A fitted model's guesses (not calculations).

We ran ML-r2SCAN+rVV10 on triclinic RbKSiTe2O in P-1, No. 2 and found that its estimated Eg^dir is 2.58 eV.

We ran ML-DFT-HSE06 on tetragonal MgBeWS6 in I-42d, No. 122 and found that its estimated Eg^dir is 2.07 eV.

When tetragonal K2GeSb2 in I41, No. 80 is calculated with ML-r2SCAN+rVV10, the estimated Eg^dir is 0.84 eV.

When cubic Cd3ZnSe4 in P-43m, No. 215 is calculated with ML-r2SCAN+rVV10, the estimated Eg^dir is 1.17 eV.

We ran ML-DFT-HSE06 on orthorhombic (C8H14N2)P2 in C2221, No. 20 and found that its estimated Eg^dir is 4.57 eV.

When monoclinic CsSm2IrO6 in P21/c, No. 14 is calculated with ML-DFT-r2SCAN (remark: 4f levels left out), the estimated Eg^dir is 0.43 eV.

When monoclinic Ca2SiO4 in P21/m, No. 11 is calculated with ML-DFT-HSE06, the estimated Eg^dir is 6.25 eV.

We ran ML-DFT-r2SCAN on monoclinic Cu2TiO6 in P21, No. 4 and found that its estimated Eg^dir is 0.47 eV.

When SrCdAg2B2Se6 in Pc is calculated with ML-r2SCAN+rVV10, the estimated Eg^dir is 1.73 eV.

When monoclinic C21H17AsO in P21, No. 4 is calculated with ML-r2SCAN+rVV10, the estimated Eg^dir is 2.96 eV.

We ran ML-r2SCAN+U on monoclinic Mg2BiSbO6 in Cm, No. 8 and found that its estimated Eg^dir is 3.32 eV.

When triclinic CsRbBe6Re2Si9O32 in P-1, No. 2 is calculated with ML-HSEsol, the estimated Eg^dir is 4.01 eV.

When Ge4H4BaO6 in P21/c is calculated with ML-r2SCAN+rVV10, the estimated Eg^dir is 3.83 eV.

When KCuZrSe3 in Cmcm is calculated with ML-DFT-HSE06, the estimated Eg^dir is 0.98 eV.

We ran ML-r2SCAN+rVV10 on monoclinic C10H10F2I4LiN2 in C2/c, No. 15 and found that its estimated Eg^dir is 1.08 eV.

We ran ML-DFT-HSE06 on monoclinic C14H11NO in P21, No. 4 and found that its estimated Eg^dir is 3.71 eV.